Please note that all values here are machine-learned estimates of the indicated method's results, not actual calculations or measurements. Some random noise has been added.

Note on substitutional C on the Ge site at the YB2/Ge(001) interface (remark: an idealized interface): dopant segregation energy with ML-estimated r2SCAN is -0.58 eV.
We consider the NbIr (relaxed from COD 2310164)/Si(110) heterointerface hosting the B_Si substitutional defect (remark: an idealized interface), for which the ML-estimated r2SCAN segregation energy per atom (most stable interface position minus a position inside the semiconductor) is -0.9 eV.
With the ML-estimated r2SCAN functional, the segregation energy (final minus initial energy as the dopant leaves the semiconductor interior for the best interface site) for the Pb/Si(001) interface with a substitutional Al atom (remark: an idealized interface) works out to about -0.83 eV.
Checked the ML-estimated r2SCAN minimum segregation energy (interface minus semiconductor interior, at the most favourable site) for the Co interstitial at the boundary between Si(111) and a film of Ti3Ga (remark: an idealized interface) and got -3.0 eV.
The short answer is that the ML-estimated r2SCAN interfacial segregation energy for the TiNi2Ga/Si(111) heterointerface hosting the N interstitial (remark: an idealized interface) is about -0.2 eV.
ML-estimated r2SCAN | an interface between Pt3Si (cementite type) and Ge(001) containing a substitutional B atom (remark: an idealized interface) | segregation energy (energy change on moving the dopant from inside the semiconductor to its most stable interface site) | -0.1 eV
